Task: estimate the ML-r2SCAN result for the FeGa2AlN4(010) surface [#4].
Answer: surface formation energy 1.99 J m-2

Q: What does ML-r2SCAN give for the V6AlGa(211) surface [#200]?
A: The surface formation energy is 2.26 J m-2.

Q: What does ML-r2SCAN give for the WFe5P2(110) surface [#140]?
A: The surface formation energy is 1.77 J m-2.

Q: What does ML-r2SCAN give for the (112) face of ZnGeN2 (zinc germanium nitride) [#115]?
A: The surface formation energy is 1.95 J m-2.

Q: What does ML-r2SCAN give for the Gd3Pd11(123) surface [#71]?
A: The surface formation energy is 1.45 J m-2.

Task: estimate the ML-r2SCAN+rVV10 result for the LiMnBr3(11-20) surface [#161].
Answer: surface formation energy 0.36 J m-2

Q: What does ML-r2SCAN give for the Cr3IrAs(130) surface [#63]?
A: The surface formation energy is 1.42 J m-2.

Task: estimate the ML-r2SCAN+rVV10 result for the (110) surface of Rb2TcI4Br2 [I4/mmm].
Answer: surface formation energy 0.17 J m-2

Q: What does ML-r2SCAN give for the In2SbAs(110) surface [#122]?
A: The surface formation energy is 0.50 J m-2.

Q: What does ML-r2SCAN give for the Ga4Co5Rh6O20(100) surface [#12]?
A: The surface formation energy is 1.41 J m-2.

Q: What does ML-r2SCAN+rVV10 give for the NdMoO4Cl(010) surface [#55]?
A: The surface formation energy is 0.45 J m-2.

Q: What does ML-r2SCAN give for the SrAl2SnN4(10-1) surface [#7]?
A: The surface formation energy is 1.47 J m-2.